P63mc MgTe(10-10) on P63/mmc SrIn2P2(0001)
functional: ML-r2SCAN+rVV10
remark: this method failed a lab check
work of separation: 1.0 J/m²

MnCoNi3Pt4 [Cm]
functional: ML-r2SCAN
shear modulus: 86 GPa

YSiBO₅ [#14]
functional: ML-r2SCAN+U
shear modulus: 86 GPa

Os-doped Pt at 800 K
functional: ML-r2SCAN
free energy of segregation to grain boundaries: 0.0 eV